Surrogate-model predictions

Within estimated r2SCAN+rVV10, P-4m2 Si3Ge(110) [diamond structure (100)] on Fm-3m Ba2MgWO6(100) is found to have an interface separation energy of 1.9 J m-2.
tetragonal LuVO4(100) on a cubic GeTe(111) substrate was studied in estimated r2SCAN+rVV10, where its interface separation energy equals 0.4 J m-2.
trigonal Ti6O(0001) on an orthorhombic InOF(100) substrate was studied in estimated r2SCAN+rVV10 (remark: this method failed a lab check: work of separation), where its interface separation energy equals 4.3 J m-2.
Within estimated r2SCAN+rVV10, D8m V5Si3(101) on a monoclinic InTaO4(010) substrate (remark: this method failed a lab check: work of separation) is found to have an interface separation energy of 2.6 J m-2.
Within estimated r2SCAN+rVV10, B1 NaI(110) on a tetragonal ZrO2(101) substrate is found to have an interface separation energy of 0.5 J m-2.
MAX-phase Ti2AlN(0001) on a tetragonal CuAl2(110) substrate was studied in estimated r2SCAN+rVV10, where its interface separation energy equals 4 J m-2.
Within estimated r2SCAN+rVV10, Fd-3m ScNi2(100) on I4/mcm W5Si3(100) is found to have an interface separation energy of 4.2 J m-2.
I4/mcm Fe2B(101) on Pm-3m RuAl(110) was studied in estimated r2SCAN+rVV10, where its interface separation energy equals 4 J m-2.